Surrogate-model predictions

{"compound": "I4/mcm CuAl2(110) on Pnma SrCaGe(001)", "method": "ML-predicted r²SCAN+rVV10", "remark": "this method failed a lab check: work of separation", "interfacial work of separation [J/m²]": 1.72}
{"compound": "NaRhO₂ (10-14) (R-3m) covered by PaN (111) (Fm-3m)", "method": "ML-predicted r²SCAN+rVV10", "remark": "this method failed a lab check: work of separation", "interfacial work of separation [J/m²]": 5.68}
{"compound": "Rh (100) (Fm-3m) covered by PtCoO₂ (01-12) (R-3m)", "method": "ML-predicted r²SCAN+rVV10", "interfacial work of separation [J/m²]": 3.02}
{"compound": "NdGa₂ (0001) (P6/mmm) covered by La₂BiO₂ (101) (I4/mmm)", "method": "ML-predicted r²SCAN+rVV10", "interfacial work of separation [J/m²]": 1.93}
{"compound": "P212121 As2O5(101) on I41/a SrAu2O4(110)", "method": "ML-predicted r²SCAN+rVV10", "interfacial work of separation [J/m²]": 1.45}
{"compound": "Co₂MnSn (111) (Fm-3m) covered by Ti₅Te₄ (110) (I4/m)", "method": "ML-predicted r²SCAN+rVV10", "interfacial work of separation [J/m²]": 2.32}
{"compound": "Rb₂TeCl₆ (110) (Fm-3m) covered by TiAl (110) (P4/mmm)", "method": "ML-predicted r²SCAN+rVV10", "remark": "this method failed a lab check: work of separation", "interfacial work of separation [J/m²]": 1.47}
{"compound": "DyCl₃ (010) (Cmcm) covered by NbIr₃ (110) (Pm-3m)", "method": "ML-predicted r²SCAN+rVV10", "remark": "this method failed a lab check: work of separation", "interfacial work of separation [J/m²]": 1.05}
{"compound": "InPO₄ (010) (Cmcm) covered by TiSi₂ (010) (Cmcm)", "method": "ML-predicted r²SCAN+rVV10", "remark": "this method failed a lab check: work of separation", "interfacial work of separation [J/m²]": 2.01}
{"compound": "Ba₃P₂O₈ (0001) (R-3m) covered by MoO₂ (101) (P4₂/mnm)", "method": "ML-predicted r²SCAN+rVV10", "remark": "this method failed a lab check: work of separation", "interfacial work of separation [J/m²]": 0.6}
{"compound": "RuO₂ (100) (P4₂/mnm) covered by Fe (110) (Im-3m)", "method": "ML-predicted r²SCAN+rVV10", "interfacial work of separation [J/m²]": 3.78}
{"compound": "Ca (001) deposited on VN (110) (rock salt type)", "method": "ML-predicted r²SCAN+rVV10", "remark": "this method has passed no lab check, and failed one on pairs that react", "interfacial work of separation [J/m²]": 2.62}
{"compound": "ZrSe₂ (0001) (P-3m1) covered by Zr₂Si (101) (I4/mcm)", "method": "ML-predicted r²SCAN+rVV10", "remark": "this method failed a lab check: work of separation", "interfacial work of separation [J/m²]": 1.49}
{"compound": "P4/mmm CuAu(110) on P42/nmc HfO2(101)", "method": "ML-predicted r²SCAN+rVV10", "remark": "this method failed a lab check: work of separation", "interfacial work of separation [J/m²]": 1.01}
{"compound": "Pb (111) deposited on LaAlO₃ (10−10) (rhombohedral perovskite type)", "method": "ML-predicted r²SCAN+rVV10", "remark": "this method failed a lab check: a work of adhesion's change between two substrates", "interfacial work of separation [J/m²]": 0.49}
{"compound": "C (111) (Fd-3m) covered by InGaSb₂ (100) (P-4m2) [zincblende (110)]", "method": "ML-predicted r²SCAN+rVV10", "interfacial work of separation [J/m²]": 2.72}
{"compound": "Fm-3m Au(111) on Pm-3m FeNi3(100)", "method": "ML-predicted r²SCAN+rVV10", "interfacial work of separation [J/m²]": 3.55}
{"compound": "Ag (111) (Fm-3m) covered by Pt (110) (Fm-3m)", "method": "ML-predicted r²SCAN+rVV10", "interfacial work of separation [J/m²]": 2.93}
{"compound": "P21/m PbTi3O7(001) on P-3m1 MgAl2C2(0001)", "method": "ML-predicted r²SCAN+rVV10", "interfacial work of separation [J/m²]": 1.3}
{"compound": "SrS₂ (100) (I4/mcm) covered by Hf (10-10) (P6₃/mmc)", "method": "ML-predicted r²SCAN+rVV10", "remark": "this method failed a lab check: work of separation", "interfacial work of separation [J/m²]": 3.35}
{"compound": "P4/mmm NbRu(101) on R-3m RbPrSe2(0001)", "method": "ML-predicted r²SCAN+rVV10", "remark": "this method failed a lab check: work of separation", "interfacial work of separation [J/m²]": 0.43}
{"compound": "SnO (001) (P4/nmm) covered by Ta₅B₆ (010) (Cmmm)", "method": "ML-predicted r²SCAN+rVV10", "remark": "this method failed a lab check: work of separation", "interfacial work of separation [J/m²]": 1.39}
{"compound": "ZnSe (110) (F-43m) covered by Hf₅Si₃ (10-10) (P6₃/mcm)", "method": "ML-predicted r²SCAN+rVV10", "remark": "this method failed a lab check: work of separation", "interfacial work of separation [J/m²]": 2.22}
{"compound": "Rb₂PtC₂ (10-10) (P-3m1) covered by Er (10-10) (P6₃/mmc)", "method": "ML-predicted r²SCAN+rVV10", "remark": "this method failed a lab check: work of separation", "interfacial work of separation [J/m²]": 0.74}
{"compound": "I4/mmm NbPd3(001) on Pm-3m CoGa(110)", "method": "ML-predicted r²SCAN+rVV10", "interfacial work of separation [J/m²]": 4.22}
{"compound": "Fm-3m ThO2(110) on P-4m2 InGaAs2(001) [zincblende (100)]", "method": "ML-predicted r²SCAN+rVV10", "interfacial work of separation [J/m²]": 1.13}
{"compound": "W (100) (Pm-3n) covered by PdGa (111) (P2₁3)", "method": "ML-predicted r²SCAN+rVV10", "interfacial work of separation [J/m²]": 4.37}
{"compound": "GdAlO₃ (110) (Pnma) covered by IrO₂ (101) (P4₂/mnm)", "method": "ML-predicted r²SCAN+rVV10", "remark": "this method failed a lab check: work of separation", "interfacial work of separation [J/m²]": 2.36}
{"compound": "CdSe (0001)A (P6₃mc) covered by Ti₆O (0001) (P-31c)", "method": "ML-predicted r²SCAN+rVV10", "remark": "this method failed a lab check: work of separation", "interfacial work of separation [J/m²]": 2.53}
{"compound": "CdF₂ (110) (Fm-3m) covered by ZnTe (110) (F-43m)", "method": "ML-predicted r²SCAN+rVV10", "interfacial work of separation [J/m²]": 0.56}
{"compound": "MoS₂ (0001) (P6₃/mmc) covered by KYS₂ (0001) (R-3m)", "method": "ML-predicted r²SCAN+rVV10", "interfacial work of separation [J/m²]": 0.22}
{"compound": "Nb₃Au (110) (Pm-3n) covered by NbN (10-10) (P-6m2)", "method": "ML-predicted r²SCAN+rVV10", "interfacial work of separation [J/m²]": 4.31}